The numbers that follow are not calculations or measurements: all are machine-learned estimates of what the specified method would give. Some random noise has been added.

In the case of P at a site normally held by Si where PdGa (relaxed from COD 8103055) meets Si(110) (remark: an idealized interface), the segregation energy per dopant atom from ML-estimated r2SCAN is about -1.3 eV.
In the ML-estimated r2SCAN description of Rh2Sn (relaxed from COD 1522864) on Ge(001) with an extra Cu atom between lattice sites at the interface (remark: an idealized interface), the segregation energy (minimum dopant energy over interface sites minus its energy within the semiconductor) is about -1.35 eV.
The value we adopt for the ML-estimated r2SCAN interface segregation energy of an interface between PdSi and Ge(001) containing S on a host lattice site (remark: an idealized interface) is about -2.6 eV.
ML-estimated r2SCAN predicts the segregation energy (minimum dopant energy over interface sites minus its energy within the semiconductor) for substitutional Al on the Si site where TiAl2 (relaxed from COD 1528043) meets Si(001) (remark: an idealized interface) to be -0.8 eV.
The table lists the ML-estimated r2SCAN dopant segregation energy (positive if the dopant prefers the semiconductor interior to every interface site) for the Zr5Ge3 (Mn5Si3 type)/Si(110) heterointerface hosting a single Pd interstitial (remark: an idealized interface) as -2.2 eV.
The predicted segregation energy (minimum dopant energy over interface sites minus its energy within the semiconductor) for one S atom in an interstitial position at the interface of In on Ge(111) (remark: an idealized interface), using ML-estimated r2SCAN, is about -2.4 eV.
At the ML-estimated r2SCAN level, the segregation energy per atom (most stable interface position minus a position inside the semiconductor) for the Bi-on-Ge substitution sitting between the Nb5Si3 film and the Ge(111) surface (remark: an idealized interface) is about -0.85 eV.
For reference, the ML-estimated r2SCAN segregation energy (minimum dopant energy over interface sites minus its energy within the semiconductor) for an interface between ZrAs and Si(111) containing Se on a host lattice site (remark: an idealized interface) is -0.9 eV.
Applied to a single Ru interstitial at the plane of contact between VN and Si(110) (remark: an idealized interface), ML-estimated r2SCAN gives the segregation energy per dopant atom as -0.6 eV.
With exchange and correlation described by ML-estimated r2SCAN, the bulk-to-interface transfer energy (dopant energy at the best interface site minus that in the semiconductor) for the Hf5Si3/Ge(111) interface with an interstitial W atom (remark: an idealized interface) is -4.5 eV.
ML-estimated r2SCAN bulk-to-interface segregation energy for the Cu interstitial at an interface site in the amorphous SrO/SiGe(001) stack (remark: an idealized interface; a learned potential made the glass): -0.5 eV.
As for a single Zr interstitial at the buried interface of Nb3Ge-covered Ge(110) (remark: an idealized interface), the segregation energy (energy change on moving the dopant from inside the semiconductor to its most stable interface site) with ML-estimated r2SCAN comes out at -3.07 eV.
The ML-estimated r2SCAN data give the interfacial segregation energy (energy at the preferred interface site, taking the semiconductor interior as zero) for Bi at a site normally held by Si at the junction of NbCrN and Si(001) (remark: an idealized interface) as about -1.29 eV.
For Te on a host lattice site at the interface of Ge(001) with an overlayer of YPd3 (relaxed from COD 1522384) (remark: an idealized interface), the segregation energy per dopant atom at the ML-estimated r2SCAN level of theory is -1.86 eV.
